Rough figures, taken from calculations and perturbed at random.

Within the approximate r2SCAN approximation, the work of adhesion W_ad for rigid separation for ZrO2 covered by largely disordered NbTl, interfacial oxygen 4.5 nm⁻² (remark: a learned potential made the glass) takes the value 2.83 J m⁻².
The approximate r²SCAN+rVV10 prediction for the work of interfacial separation per unit area of Cu(001) on PdCoO2(01−12) (delafossite structure) (remark: this method failed its lab check) is about 2.04 J m⁻².
In approximate PBE0, the trap level E_t − E_v (+/0) associated with the Al-Be pair (Al_{B}–Be_{B}) in h-BN is about -0.04 eV.
In approximate r²SCAN+rVV10 with HSE06 band edges, the valence band discontinuity ΔE_v (positive if higher in PtSeTe) associated with the ZrS2/PtSeTe vdW heterojunction (remark: unreliable, as it has next to no gap; this method failed a lab check: barrier for holes) is about 1.7 eV.
Note on Si in place of Al or Ga at the interface of Al0.25Ga0.75N on GaN(0001) (0.95×10¹⁴ per cm²): ΔE_seg (GaN bulk → interface) with approximate r2SCAN is 0.0 eV.
Turning to migration of the N_{O}–V_{O} pair in orthorhombic HfO2 (Pca21, polar orthorhombic, -1 charge state) (remark: The program warned of excitonic_instability at the lowest form or on the highest hop, so an electronic state may not be the lowest; At the highest saddle the closed shell isn't the lowest electronic state; If the spin changes on the way, to 2 unpaired electrons, the barrier in HSE06 could be as low as 3.03 eV), the approximate r2SCAN E_m in the (0 1 0) plane (upper bound) amounts to about 3.16 eV.
For the C-Ca pair (C_{O}–Ca_{Hf}) in monoclinic HfO2 (remark: the host may rearrange around C_O–Ca_Hf(+4); the host may rearrange around C_O(+6); C_O(+6) may not be converged), approximate PBE0 gives the E_b for C_{O}[6+] + Ca_{Hf}[2−] ⇌ (C_{O}–Ca_{Hf})[4+] (isolated defects minus complex) as 3.13 eV.
Applied to diffusion of interstitial As in ZnO (+3 charge state) (remark: In r2SCAN a form with the displaced host atom further from the guest, or the host further rearranged, lies up to 0.4 eV below the lowest compact form), approximate r2SCAN gives the migration energy barrier E_m parallel to the (0 0 1) plane as 1.09 eV.
Turning to S replacing Sb at the interface between InAs and the GaSb(001) substrate (1.33×10¹⁴ per cm²), the approximate r2SCAN ΔE_seg (GaSb bulk → interface) amounts to -0.3 eV.
With the approximate r2SCAN functional, the work of adhesion W_ad for rigid separation for Al2O3 covered by Ru3Ta (remark: a learned potential made the glass) works out to about 1.5 J m⁻².
Modelling migration of the Zr_{Ti}–V_{Ti} pair in hexagonal Ti (P63/mmc, hcp) with approximate r2SCAN, one finds that the 3D migration energy barrier E_m is 0.70 eV.
Property: E_b for neutral defects (isolated defects minus complex); system: the Ba-Zr pair (Ba_{Hf}–Zr_{Hf}) in monoclinic HfO2 (remark: the host may rearrange around Ba_Hf–Zr_Hf(0); the host may rearrange around Ba_Hf(0)); approximate HSE06 value: 0.9 eV.
The metastable trap level E_t − E_v (0/−) that approximate r2SCAN assigns to the C-Si pair (C_{N}–Si_{B}) in hexagonal BN is about 4.4 eV.
For a system consisting of sample 15 of the Si/amorphous Ti0.50Si0.50 junction with Si replaced by In at site 1 of the film (neighbour shell of 3 Ti and 3 Si), the approximate r²SCAN (VASP, relaxed, spin orbit: False) ΔΦ_Bn is about 0.02 eV.
Approximate r2SCAN puts the upper bound on the 3D migration barrier for diffusion of interstitial Co in trigonal La2O3 (P-3m1, hexagonal, +1 charge state, unpaired electrons: 2) at 1.3 eV.
